Machine-learning estimates, not calculations

PtSn(101̄1)/Co₂MnGe(111) interface | ML-predicted r2SCAN+rVV10 | work of separation: 3.47 J/m²
Fm-3m TaC(100) on R-3m Ba3As2O8(01-12) | ML-predicted r2SCAN+rVV10 (remark: this method failed a lab check: work of separation) | work of separation: 0.9 J/m²
CoAl(100)/Pt₃Si(111̄) interface | ML-predicted r2SCAN+rVV10 | work of separation: 4.55 J/m²
TaIr₃(111)/SrGa₄O₇(100) interface | ML-predicted r2SCAN+rVV10 (remark: this method failed a lab check: work of separation) | work of separation: 2.5 J/m²
ThRh₃(100)/TlBr(110) interface | ML-predicted r2SCAN+rVV10 (remark: this method failed a lab check: work of separation) | work of separation: 1.67 J/m²
Im-3m Mo(100) on I-42d CdSnAs2(100) | ML-predicted r2SCAN+rVV10 (remark: this method failed a lab check: work of separation) | work of separation: 2.77 J/m²
Ti₃SiC₂(0001)/In₂Si₂O₇(110) interface | ML-predicted r2SCAN+rVV10 (remark: this method failed a lab check: work of separation) | work of separation: 3.66 J/m²
CuAl(001)/BiOF(001) interface | ML-predicted r2SCAN+rVV10 (remark: this method failed a lab check: work of separation) | work of separation: 1.5 J/m²
P6322 Ni3N(0001) on Fm-3m Ir(110) | ML-predicted r2SCAN+rVV10 | work of separation: 5.02 J/m²
CsCl(100)/YCuS₂(100) interface | ML-predicted r2SCAN+rVV10 | work of separation: 0.76 J/m²
LaTe(100)/Yb(100) interface | ML-predicted r2SCAN+rVV10 | work of separation: 1.1 J/m²
P6/mmm SrPd5(11-21) on P63/mcm Nb5N6(0001) | ML-predicted r2SCAN+rVV10 | work of separation: 2.78 J/m²